Neural-network predictions for materials that may not exist.

- magnesium aluminate (MgAl₂O₄) (space group Fd3̄m), (100) surface: an ML model of the study of adsorption in HSE06 (starting from r2SCAN's structures) energy of hydrogen adsorption with the Heyd–Scuseria–Ernzerhof (HSE06) functional 0.69 eV
- Xe(111) on top of AlGaN₂(100) [wurtzite (11-20)]: ML-r2SCAN+rVV10 with HSE06 band edges band offset VBM(Xe) − VBM(AlGaN₂) -1.74 eV
- Sc6Co5Ga (space group Immm): ML-DFT-r2SCAN E_form -0.36 eV per atom
- MgAlTl2Ag3F12 (space group P-1): ML-DFT-r2SCAN optical dielectric constant 3.06
- Ba₀.₅Sr₀.₅TiO₃–LaScO₃ heterointerface on GdScO₃(001): an ML model of a dielectric-dependent hybrid + SOC (remark: this method failed a lab check) band offset VBM(Ba₀.₅Sr₀.₅TiO₃) − VBM(LaScO₃) 0.29 eV
- ordered Cd₀.₂Zn₀.₈Se₀.₈S₀.₂ (space group Imm2), Ho replacing Cd, optimal growth conditions for forming the defect: ML-r2SCAN with HSE06 band edges (remark: further charges may be stable) formation energy for EF in the middle of the band gap 0.83 eV
- Ho4Mn2InGe4 (space group C2/m): ML-DFT-r2SCAN (remark: 4f levels left out) predicted energy gap 0.00 eV
- rubidium peroxide (Rb₂O₂) (space group Immm): ML-DFT-r2SCAN ε_elec from r2SCAN 2.56
- Tl3Ba2PaS6 (space group C2/m): ML-r2SCAN+rVV10 predicted energy gap 1.82 eV
- Ba3SbAs (space group P21/c): ML-r2SCAN+rVV10 direction-averaged phonon thermal conductivity of the isotopically pure crystal at room temperature from the Boltzmann transport equation with r2SCAN 0.64 W m⁻¹ K⁻¹
- Sc7O8 (space group Fm-3m): ML-DFT-HSE06 predicted energy gap 0.00 eV
- AlGaSnSb₂C (space group P2₁2₁2₁), Sn vacancy defect, optimal growth conditions for forming the defect: ML-r2SCAN with HSE06 band edges (remark: further charges may be stable) formation energy for EF in the middle of the band gap 2.34 eV